Learned estimates of DFT results for possibly hypothetical materials (not first-principles results)

We ran ML-r²SCAN on Hf2Ca3O7 (No. 146) and found that its electronic part of the relative permittivity at the r²SCAN level is 3.76. We ran ML-HSE on BiSrO3 (No. 146) and found that its high-frequency relative permittivity is 4.30. We ran ML-HSE on Hg2CdZnBe2Se3S3 (No. 115) and found that its high-frequency relative permittivity is 6.45. When BaLaAuSe2S (Cmcm) is calculated with ML-r²SCAN and r²SCAN+rVV10, the high-frequency relative permittivity is 7.00. When Zn3PSe2S2 (C2) is calculated with ML-r²SCAN, the electronic part of the relative permittivity at the r²SCAN level is 6.77. We ran ML-HSE on As2HgSiS4 (I-42m) and found that its high-frequency relative permittivity is 7.00. We ran ML-r²SCAN on HoGaO3 (P63cm) and found that its electronic part of the relative permittivity at the r²SCAN level is 3.87. We ran ML-HSE on CuBeGaSe3 (C2221) and found that its high-frequency relative permittivity is 6.85. We ran ML-r²SCAN on CaIrGeO5 (P-1) and found that its high-frequency relative permittivity is 7.94. We ran ML-r²SCANh on IrGaCu2S4 (No. 82) and found that its high-frequency relative permittivity is 10.2. When FeBiB2O6 (No. 148) is calculated with ML-HSE, the high-frequency relative permittivity is 4.49. We ran ML-r²SCAN and PBEsol+U on CuLa2S4 (No. 14) and found that its high-frequency relative permittivity is 8.5. When ZnRbF3 (No. 194) is calculated with ML-r²SCAN+U and HSE06, the high-frequency relative permittivity is 2.21. When VNaTl2S4 (No. 43) is calculated with ML-HSE, the high-frequency relative permittivity is 5.89. When WV2Tl3F15 (No. 12) is calculated with ML-HSE, the high-frequency relative permittivity is 2.53. When CrGaMn2S4 (No. 53) is calculated with ML-r²SCAN, the electronic part of the relative permittivity at the r²SCAN level is 6.63. We ran ML-r²SCAN on PtHfTeSe6 (Pm) and found that its electronic part of the relative permittivity at the r²SCAN level is 14.4. We ran ML-HSE on LiTmO2 (R-3m) and found that its high-frequency relative permittivity is 3.40. We ran ML-r²SCAN on Y5Cr5Te3Mo2O30 (No. 1) and found that its high-frequency relative permittivity is 4.78. When Cd5Ra6Si9S4O25 (No. 4) is calculated with ML-HSE, the high-frequency relative permittivity is 3.11. When normal spinel Ga2MnO4 is calculated with ML-HSE06, on the structure from r²SCAN+U, the high-frequency relative permittivity is 3.71. When Ni3ZnC6N2O16 (No. 8) is calculated with ML-r²SCAN, the electronic part of the relative permittivity at the r²SCAN level is 3.07. When Mo2FeAl3O12 (No. 115) is calculated with ML-HSE, the high-frequency relative permittivity is 4.38. When PuK2Cl6 (No. 225) is calculated with ML-HSE, the high-frequency relative permittivity is 2.82. We ran ML-r²SCAN on Sr3VO4(AsO4) (R3) and found that its high-frequency relative permittivity is 3.17. When Sr11MgV24O72 (Pm) is calculated with ML-B3LYP, the high-frequency relative permittivity is 3.42. When Ba(ClO4)2 (Fddd) is calculated with ML-r²SCAN, the electronic part of the relative permittivity at the r²SCAN level is 2.47. We ran ML-r²SCAN on Fe2SnCs2O9 (No. 4) and found that its electronic part of the relative permittivity at the r²SCAN level is 3.37. We ran ML-r²SCAN on GaLiSi2C (No. 1) and found that its electronic part of the relative permittivity at the r²SCAN level is 11.7. We ran ML-r²SCAN+U on Na3Li2B3Ti4O12 (No. 2) and found that its high-frequency relative permittivity is 3.96. When Mg3YP3 (No. 62) is calculated with ML-r²SCAN, the electronic part of the relative permittivity at the r²SCAN level is 9.0. When EuSb3WO11F2 (No. 7) is calculated with ML-r²SCAN and HSE06, the high-frequency relative permittivity is 3.81.